Neural-network predictions for known or invented materials.

Y₃Zn₄Si₄ [Immm, No. 71] by ML-DFT (r2SCAN) → bulk modulus 94 GPa
SrSiS₃ [Pna2₁, No. 33], at 300 kelvin by ML-r2SCAN+rVV10 → isotopically pure lattice thermal conductivity 1.09 W/(m K)